Formula  Space group  System  Method  Remark  Result
CoAl contact on 6H-SiC (000-1)  -  -  ML-r2SCAN with HSE06 band edges  this method failed a lab check  electron barrier 0.9 eV
a-WNi (atomic ratio W:Ni = 59:41)  -  -  ML-DFT-r2SCAN  a learned potential made the glass  density 16.0 g/cm³
non-crystalline GeAsSbSe (atomic ratio Ge:As:Sb:Se = 11:30:24:35)  -  -  ML-DFT-HSE06  a learned potential made the glass  predicted gap without tail states 1.6 eV
Ga3Ru/a-HfO2 interface  -  -  ML-DFT-r2SCAN  a learned potential made the glass; this method failed a lab check  effective work function 3.8 eV
BaZrCrCo2Si3  I4/mmm  -  ML-DFT-r2SCAN  -  phonon-limited resistivity at 300 K 41 μΩ cm
Cu1 Hf2 Re1  Fm-3m  -  ML-DFT-r2SCAN  -  predicted band gap 0.0 eV
pentalithium gallate  Pmmn  -  ML-DFT-r2SCAN  -  mean electron mass 0.5 m_e
HfRh3 contact on AlN (000-1)  -  -  ML-r2SCAN with HSE06 band edges  this method failed a lab check  electron barrier 2.5 eV
non-crystalline Al–Sr–O (27.6 at.% Al, 15.5 at.% Sr and 56.9 at.% O)  -  -  ML-r2SCAN+rVV10  a learned potential made the glass  density 3.6 g/cm³
Re (0001)/1L MoTe2  -  -  ML-r2SCAN+rVV10 with HSE06 band edges  this method failed a lab check  electron barrier 0.6 eV
cubic ScAuSn (110) on orthorhombic K2S3 (010)  -  -  ML-r2SCAN+rVV10  this method failed a lab check  work of separation 1.5 J/m²
lithium monoarsenide  P21/c  V(As) defect  ML-DFT-HSE06  further charges may be stable  transition level above valence band (0/-1) 0.8 eV
As1 S3 Sc4  Pm-3m  neutral V(Sc) defect, Sc-rich  ML-r2SCAN+rVV10  -  defect formation energy 1.0 eV
Cr1 F6 Gd1  R-3  -  ML-DFT-HSE06  -  predicted band gap 5.9 eV
Bi1 O6 V3  P21/c  -  ML-r2SCAN+U  -  shear modulus 72 GPa
Ge1 Mg3 O5  R3  -  ML-DD-RSH-CAM with spin-orbit coupling  -  predicted band gap 6.8 eV
Ca2Pt12Ge7  P-3  -  ML-DFT-r2SCAN  -  phonon-limited resistivity at 300 K 78 μΩ cm
Ba2 Ga1 O6 Ta1  P-3m1  -  ML-DFT-r2SCAN  -  predicted band gap 4.1 eV
amorphous Al63La20Sc17 oxide  -  -  an ML model of a learned potential  -  density 4.0 g/cm³
Be1 S2 Zn1  P41212  -  ML-DFT-r2SCAN  -  hole mass 1.0 m_e
In0.25Ga0.75As0.4375P0.5625/GaP on AlAs0.5P0.5(001)  -  -  ML-HSE06 with spin–orbit coupling  this method failed a lab check  electron barrier from the first layer into the second -0.1 eV
Ag1 Cd1 Sb1 Se4  I-4  -  ML-DFT-r2SCAN  -  mean lattice thermal conductivity with one isotope of each element at 300 K by the Boltzmann equation in r2SCAN 1.2 W/(m K)
As1 Ru2  Cmcm  -  ML-DFT-r2SCAN  -  energy of formation 0.0 eV/atom
solid solution of scandium in palladium at a temperature of 600 K  -  -  ML-DFT-r2SCAN  -  free energy of segregation to grain boundaries -0.1 eV
SrGa5  P6/mmm  -  ML-PBEsol with spin–orbit coupling  -  phonon-limited resistivity at 300 K 27 μΩ cm
Cr4 Cu1 In1 Pb1 S10  Pmmn  -  ML-DFT-r2SCAN  -  static permittivity 18
a-Al0.7Sc0.3O1.29N0.14/4H-SiC  -  -  ML-r2SCAN with hybrid band edges  a learned potential made the glass; this method failed a lab check  electron barrier 1.0 eV
junction between Hg0.1875Zn0.25Cd0.4375Mg0.125Te and CdTe grown on CdTe(001)  -  -  ML-HSE06 with spin–orbit coupling  this method failed a lab check  hole barrier from the first layer into the second 0.1 eV
Ba7 Ca1 O18 Ta4  Pm  -  ML-DFT-HSE06  -  electronic permittivity 3.8
amorphous Sr82B18 oxide  -  -  ML-DFT-r2SCAN  a learned potential made the glass  static dielectric constant 13
Be2 La3 Mg2 Tb1 Te10  P-1  V(Mg) defect, in the growth that favours it most  ML-r2SCAN+rVV10 with HSE06 band edges  further charges may be stable  formation energy with Fermi level in mid gap 0.7 eV
Al4 Po1 S3  P63/mmc  -  an ML model of an optimally tuned hybrid with spin-orbit coupling  -  predicted band gap 1.5 eV